Approximate values: calculated results with some random noise added.

Using approximate HSE06, we find that the metastable Ec − ε(+5/+4) for the (O(i) + Cl(O)) complex in monoclinic ZrO2 (remark: Cl_O–O_i(+5) has rearranged away from the named sites; the host may rearrange around Cl_O–O_i(+5); Cl_O–O_i(+5) may not be converged) is about 4.58 eV.
Using approximate HSE06, we find that the bulk-to-interface segregation energy ΔE_seg (Si0.75Ge0.25 bulk reference) for In substituting for Ge or Si at the Si0.75Ge0.25/Si(001) heterointerface (areal density 1.69 × 10¹⁴ cm⁻²) (remark: the alloy is an ordered stand-in) is 0.04 eV.
Within approximate r2SCAN, the unrelaxed work of adhesion for a crystalline Ni gate on ZrO2, with 2 O/nm² at the interface (remark: a learned potential made the glass) comes to about 1.89 J/m^2.
The hole barrier from Ge2Sb2Te5 into Te for trigonal Ge2Sb2Te5(0001)/trigonal Te(10-10), according to approximate r²SCAN+rVV10 with HSE06 band edges, is 0.39 eV.
Question: For the (Si(Y) + Si(Y)) complex in cubic Y2O3 (No. 206) (remark: the host may rearrange around Si_Y–Si_Y(-2)), what is the metastable Ec − ε(−1/−2) in approximate HSE06? Answer: 1.38 eV.
The approximate r2SCAN number for the [1 2 -1] migration barrier of diffusion of interstitial iron in LaAlO3 (No. 167, rhombohedral, q = +3, unpaired electrons: 3) is about 2.09 eV.
Note on F on O's site next to Nb on Zr's site in monoclinic ZrO2 (P21/c): ε(+2/+1) − Ev with approximate r2SCAN is about 2.6 eV.
Entry for WSi2N4 on SnSe2 (remark: unreliable, as it has next to no gap): approximate r²SCAN+rVV10 with HSE06 band edges electron barrier from SnSe2 into WSi2N4 = about 1.98 eV.
The ε(−1/−2) − Ev that approximate r2SCAN assigns to the (Zn(Sn) + Al(Sn)) complex in cassiterite (SnO2) (remark: the host may rearrange around Al_Sn–Zn_Sn(-1)) is 0.64 eV.
The association energy ((Hf(La)-Hf(La))^{+2} formed from Hf(La)^{+1} + Hf(La)^{+1}, > 0 is attractive) obtained with approximate PBE0 for the (Hf(La) + Hf(La)) complex in hexagonal La2O3 is about 0.04 eV.
For crystalline WYN2 on amorphous Al2O3 with 7 O/nm² between them (remark: a learned potential made the glass), we find the approximate r2SCAN unrelaxed work of adhesion to be about 3.5 J/m^2.
